Predictions of a model fitted to DFT for possibly hypothetical materials (not simulated directly)

Formula	Space group	Case	Method	Remark	Result
MgZn2BeTe4	I-4	-	ML-r2SCANh	without LO-TO splitting	top optical phonon 416 cm-1
Ru₁₂O₂₉	C2/m, No. 12	-	ML-r2SCAN meta-GGA	without LO-TO splitting	top optical phonon 808 cm-1
KFeO₄C	P2₁/c, No. 14	-	ML-r2SCAN+U	-	mean electron mass 27.2 m_e
BaGdO2F	Imma	-	ML-HSE06 hybrid DFT	-	estimated band gap 4.89 eV
Ag₁₄Zn₂Mg₅Ca	Fddd, No. 70	-	ML-r2SCAN meta-GGA	-	energy of formation -0.13 eV/atom
Pm-3m SmRh(111) on Fm-3m CaO(100)	-	-	ML-r2SCAN+rVV10 with HSE06 band edges	this method failed a lab check; 4f levels left out	electron barrier 1.83 eV
a-ZrO₂ covered by Sr₃Pd	-	-	ML-r2SCAN meta-GGA	a learned potential made the glass; this method failed a lab check	effective work function 3.53 eV
Y2HfN2Se2	I41/acd	-	an ML model of a calculation of effective masses (r2SCAN on HSE06's structure, without spin-orbit coupling)	-	mean hole mass 0.56 mₑ
CaGeAs2	I-42d	-	ML-r2SCAN+rVV10	without LO-TO splitting	top optical phonon 281 cm-1
ZnBeGe₂As₄	I4̄, No. 82	lithium atom occupying a zinc lattice site (Li_Zn)	ML-HSE06 hybrid DFT	further charges may be stable	transition level above valence band (0/-1) 0.03 eV
Cd₂Cs₂ICl₅	Cmcm, No. 63	-	ML-HSE06 hybrid DFT	-	estimated band gap 3.03 eV
GdO₄N	Pca2₁, No. 29	-	ML-r2SCAN+U	without LO-TO splitting	top optical phonon 1597 cm-1